Machine-learned estimates follow: all values approximate what the named method would give, and none is a calculation or measurement. Some random noise has been added.

Estimated pair binding energy for a vacancy on the Mo sublattice and substitutional bismuth on the Se site in adjacent positions in the 1L MoSe2 lattice (remark: all defects neutral) (surrogate hybrid DFT (HSE06)): 1.58 eV.
If you need the binding energy (positive if they attract) (between neutral defects) for the cobalt interstitial neighboring the niobium interstitial in ceria (CeO<sub>2</sub>) (#225), surrogate hybrid DFT (HSE06) gives about 0.79 eV.
We consider a complex of vanadium in an interstitial position and Mg at a substitutional site in cubic diamond (C), for which the surrogate hybrid DFT (HSE06) E_b for neutral pair from neutral constituents (positive if bound) is 7.32 eV.
Based on surrogate hybrid DFT (HSE06), the pairing energy (> 0 is attractive) for neutral pair from neutral constituents for the beryllium-palladium pair ($\mathrm{Be_{Zr}}$–$\mathrm{Pd_{i}}$) in monoclinic ordered Hf$_{0.5}$Zr$_{0.5}$O$_2$ (Pc, No. 7, alloy in an ordered configuration) is estimated at 7.0 eV.
Result for Mg on Ga's site next to interstitial Al in zinc-blende GaAs (F-43m), surrogate hybrid DFT (HSE06) level, association energy (positive if bound) for neutral defects: about 3.2 eV.
